Machine-learning estimates, not calculations

loellingite FeAs₂ (010) with a L12 ThRh₃ (111) overlayer; surrogate r2SCAN+rVV10 (remark: this method failed a lab check: work of separation); work of separation 3.4 J/m²
orthorhombic ScAlO₃ (110) with an orthorhombic Ni₃B (010) overlayer; surrogate r2SCAN+rVV10 (remark: this method failed a lab check: work of separation); work of separation 1.8 J/m²
orthorhombic ThS₂ (100) with a fcc Pd (111) overlayer; surrogate r2SCAN+rVV10 (remark: this method failed a lab check: work of separation); work of separation 2 J/m²
R-3m LiRhO2(0001) on R-3m CsICl2(01-12); surrogate r2SCAN+rVV10; work of separation 0.4 J/m²